Throughout this document, values are a machine-learned model's estimates of what the named functional would produce, not calculations or measurements. Some random noise has been added.

We consider Ta(110) on MgO(001) with carbon impurities at 7.1e14 cm⁻² trapped beneath the film (remark: this method failed a lab check: a work of adhesion's change between two substrates), for which the ML-estimated r2SCAN+rVV10 relaxed interfacial work of separation is about 1.0 J/m^2.
ML-estimated r²SCAN | baddeleyite-type ZrO2(111) covered first with 4.7e14 boron atoms per square centimetre and then with Cd(0001) (remark: not checked against measurements) | work of separation (relaxed, with the impurity staying on whichever surface gives the lower energy) | about 0.1 J/m^2
For a film of Ru(0001) on SrF2(110) with 4.3 nitrogen atoms per square nanometre at the interface (remark: not checked against measurements), we find the ML-estimated r²SCAN work of adhesion (energy per area to part the interface into relaxed surfaces, leaving the impurity where the energy is lower) to be 0.2 J/m^2.
For the relaxed adhesion energy (work per area to split the interface, minimized over which surface keeps the impurity) of the Cu(001)/ScB2(10-11) interface with 4.8 atoms of magnesium per square nanometre (remark: this method has passed no lab check, and failed one on pairs that react), ML-estimated r2SCAN+rVV10 yields 3.2 J/m^2.
The relaxed work of separation (cost per unit area of detaching the film, with the impurity on the more favourable face) that ML-estimated r²SCAN assigns to V-terminated V3Si(001) coated with Mg(0001), with oxygen at a coverage of 0.33 ML at the boundary (remark: not checked against measurements) is 1.4 J/m^2.
Method: ML-estimated r²SCAN; property: relaxed separation work (lower of the values for leaving the impurity on the film or on the substrate); structure: the Rh(001)/SnO2(110) interface after the addition of an amount of silicon equivalent to 0.15 ML (remark: not checked against measurements); value: 1.0 J/m^2.
When an interface holding sulfur at 7.4 atoms per nm² between Sb(0001) and Nb-terminated NbB2(0001) (remark: not checked against measurements) is treated with ML-estimated r²SCAN, the relaxed separation work (lower of the values for leaving the impurity on the film or on the substrate) is about 0.03 J/m^2.
